# Properties predicted by machine learning for possibly hypothetical materials (not simulated directly)

formula  space group  case  method  result
V2ZnC (vanadium zinc carbide)  Fmm2  (0 1 0) face  ML-RPBE  adsorption energy of H by RPBE -0.7 eV
GeVAu  P4/nmm  (0 0 1) face  ML-BEEF-vdW, on RPBE's structures  adsorption energy of OH by BEEF-vdW 0.8 eV
Mg2P2Se6  Amm2  (011) surface  an ML model of the study of adsorption in HSE06+D4 (starting from r2SCAN+rVV10's structures)  adsorption energy of O by HSE06+D4 1.2 eV
ordered NiGe0.75Si0.25  P21/m  (0 1 2) face  ML-r2SCAN meta-GGA  adsorption energy of O by r2SCAN -0.3 eV
Pr4GaGe3 (praseodymium gallium germanide)  Pmm2  (1 1 2) face  an ML model of the study of adsorption in HSE06+D4 (starting from r2SCAN's structures)  adsorption energy of HCOO by HSE06+D4 -3.3 eV
intermetallic PdMgSn  F-43m  (1 0 0) face  ML-r2SCAN meta-GGA  adsorption energy of H by r2SCAN -0.2 eV
Sc14Sn7Te21Os3  P4mm  (001) surface  ML-RPBE  adsorption energy of H by RPBE 0.0 eV
PbLa2I2 (lead lanthanum iodide)  R-3m  (0001) face  ML-r2SCAN meta-GGA  adsorption energy of H by r2SCAN 0.5 eV